compound  space group  case  functional  remark  result
non-crystalline Zr$_{0.56}$Al$_{0.25}$Y$_{0.13}$Si$_{0.06}$O$_{1.81}$  -  -  ML-r²SCAN+rVV10  a learned potential made the glass  tensile modulus 134 GPa
Hf2ZrAl3  Fmmm  -  ML-r2SCAN  -  predicted bandgap 0.00 eV
LaGa$_x$Sc$_{1-x}$O$_3$ (x = 0.75)–K$_x$Na$_{1-x}$NbO$_3$ (x = 0.5) heterointerface, (001) orientation, at the in-plane lattice constant of SrTi$_{0.75}$Ge$_{0.25}$O$_3$  -  -  an ML model of a dielectric-dependent hybrid with spin–orbit coupling  this method failed a lab check  VBO (LaGa$_{0.75}$Sc$_{0.25}$O$_3$ − K$_{0.5}$Na$_{0.5}$NbO$_3$) -0.05 eV
non-crystalline Si$_{0.44}$Sr$_{0.34}$Al$_{0.15}$Ti$_{0.07}$O$_{1.585}$  -  -  ML-r2SCAN  a learned potential made the glass  predicted electronic band gap taking tail states into account 3.63 eV
monoclinic Pt$_3$Si(110)/cubic ZnS(110) stack  -  -  ML-r²SCAN+rVV10  this method failed a lab check  work of separation 1.29 J m-2
CsWO$_3$F  Cmc2$_1$, no. 36  -  ML-r2SCAN  -  formation energy from the elements -2.59 eV atom⁻¹
non-crystalline Zn$_{0.59}$W$_{0.23}$Mg$_{0.18}$O$_{1.46}$  -  -  ML-r²SCAN+rVV10  a learned potential made the glass  ΔE$_f$ -2.03 eV atom⁻¹
cubic TiRu(110) deposited on hexagonal MnTe(10-10)  -  -  ML-r²SCAN+rVV10 with HSE06 band edges  this method failed a lab check  electron injection barrier 0.81 eV
tetragonal CuGaS$_2$(110)/γ-Ca$_2$GeO$_4$(010) stack  -  -  ML-r²SCAN+rVV10  this method failed a lab check  work of separation 1.09 J m-2
ZnS$_{1-x}$Se$_x$ (x = 0.25)–Al$_{0.5625}$Ga$_{0.4375}$As$_{0.9375}$Sb$_{0.0625}$ heterointerface, (001) orientation, at the in-plane lattice constant of GaAs  -  -  ML-HSE06 with spin–orbit coupling  this method failed a lab check  CBO (Al$_{0.5625}$Ga$_{0.4375}$As$_{0.9375}$Sb$_{0.0625}$ − ZnS$_{0.75}$Se$_{0.25}$) 0.29 eV
β-AlGaO3/β-Ga2O3 on β-Ga2O3(−201)  -  -  an ML model of a dielectric-dependent hybrid with spin–orbit coupling  this method failed a lab check  VBO (β-AlGaO$_3$ − β-Ga$_2$O$_3$) -0.18 eV
Ir(001) bonded to rhenium trioxide-type ReO$_3$(110)  -  -  ML-r²SCAN+rVV10  this method failed a lab check  work of separation 1.20 J m-2
AgGaP2Se6  P-31c  -  ML-r²SCAN+rVV10  -  predicted bandgap 0.75 eV
Rb$_2$YNpTe$_4$  P2/m, no. 10  (10-1) surface  ML-r²SCAN+rVV10  -  E$_{vac}$ − E$_{VBM}$ 4.01 eV
Ba$_2$RhGe  P2$_1$/m, no. 11  -  ML-r2SCAN  -  ρ(300 K) 115 μΩ-cm
Bi in Ag at 650 K  -  -  ML-r2SCAN  -  grain boundary segregation free energy -0.32 eV